AuAl2 on 6H-SiC(0001) / ML-r2SCAN with HSE06 band edges (remark: this method failed a lab check) / n-type Schottky barrier: 1.31 eV
film of Ta2C on In2AsP(001) / ML-r2SCAN with HSE06 band edges (remark: this method failed a lab check) / n-type Schottky barrier: -0.09 eV
film of RhSi on Ge(111) / ML-r2SCAN with HSE06 band edges (remark: this method failed a lab check) / n-type Schottky barrier: 0.66 eV
MgIn on ZnO(0001) / ML-r2SCAN with HSE06 band edges (remark: this method failed a lab check) / n-type Schottky barrier: -0.26 eV
film of NbAl3 on InAs(100) / ML-r2SCAN with HSE06 band edges (remark: this method failed a lab check) / n-type Schottky barrier: -0.48 eV
film of ErS on 6H-SiC(0001) / ML-r2SCAN with HSE06 band edges (remark: this method failed a lab check; 4f levels left out) / n-type Schottky barrier: 1.18 eV
Zr2Pd on CdZnTe2(110) / ML-r2SCAN with HSE06 band edges (remark: this method failed a lab check) / n-type Schottky barrier: 0.34 eV
film of AuSn on InGaP2(110) / ML-r2SCAN with HSE06 band edges (remark: this method failed a lab check) / n-type Schottky barrier: 1.00 eV
film of ScCo on Si(110) / ML-r2SCAN with HSE06 band edges (remark: this method failed a lab check) / n-type Schottky barrier: 0.28 eV
film of AuSb2 on c-BN(001) / ML-r2SCAN with HSE06 band edges (remark: this method failed a lab check) / n-type Schottky barrier: 3.14 eV
film of YH2 on AlGaAs2(001) / ML-r2SCAN with HSE06 band edges (remark: this method failed a lab check) / n-type Schottky barrier: 0.58 eV
film of Pt3Zn on InGaAs2(110) / ML-r2SCAN with HSE06 band edges (remark: this method failed a lab check) / n-type Schottky barrier: -0.02 eV
film of Pt3Ga on AlN(000-1) / ML-r2SCAN with HSE06 band edges (remark: this method failed a lab check) / n-type Schottky barrier: 3.36 eV
film of SrSi on BAs(001) / ML-r2SCAN with HSE06 band edges (remark: this method failed a lab check) / n-type Schottky barrier: 1.25 eV
film of La5Si3 on AlGaN2(0001) / ML-r2SCAN with HSE06 band edges (remark: this method failed a lab check) / n-type Schottky barrier: 0.66 eV
film of NbPd3 on InAs(100) / ML-r2SCAN with HSE06 band edges (remark: this method failed a lab check) / n-type Schottky barrier: -0.31 eV